# A fitted model's guesses for known or invented materials

Formula & Theory & Remark & Hole barrier from the first layer into the second [eV] \\
\hline
In$_{0.5625}$Ga$_{0.4375}$As$_{0.0625}$P$_{0.9375}$/Zn$_{0.4375}$Mg$_{0.5625}$S$_{0.6875}$Te$_{0.3125}$ heterostructure, (001) orientation, at the in-plane lattice constant of GaAs & ML-HSE06 with spin–orbit coupling & this method failed a lab check & 0.3 \\
In$_{0.125}$Al$_{0.4375}$Ga$_{0.4375}$As/Al$_{x}$Ga$_{1-x}$As (x = 0.375) heterostructure, (110) orientation, at the in-plane lattice constant of In$_{0.3125}$Al$_{0.25}$Ga$_{0.4375}$As & ML-HSE06 with spin–orbit coupling & this method failed a lab check & -0.1 \\
In0.8125Ga0.1875As/InAs on InP(110) & ML-HSE06 with spin–orbit coupling & this method failed a lab check & -0.1 \\
MgS/ZnSe$_{1-x}$Te$_{x}$ (x = 0.625) heterostructure, (001) orientation, at the in-plane lattice constant of Ge & ML-HSE06 with spin–orbit coupling & this method failed a lab check & -2.4 \\